Surrogate-model predictions

Compound; Theory; Remark; Work of separation W_sep [J m⁻²]
P21/m TaSe3(001) on Pm-3m SmRh(100); ML-predicted r2SCAN+rVV10; -; 2.4
NaBr(100)/Ag3PS4(100); ML-predicted r2SCAN+rVV10; -; 0.3
scheelite-type SrMoO4(112)/Au(001) interface; ML-predicted r2SCAN+rVV10; this method failed a lab check: a work of adhesion's change between two substrates; 0.6
Cmc21 MoP2(111) on Fm-3m Ac(100); ML-predicted r2SCAN+rVV10; -; 2.6
ZnSiN2(100)/CsCuO(010); ML-predicted r2SCAN+rVV10; -; 0.8
TaAs(103)/InBi(001); ML-predicted r2SCAN+rVV10; -; 0.7
Hf2Te(100)/Nb3Si(110); ML-predicted r2SCAN+rVV10; -; 3
Cmcm ZrGe2(021) on P63/mmc TlInS2(10-12); ML-predicted r2SCAN+rVV10; this method failed a lab check: work of separation; 0.9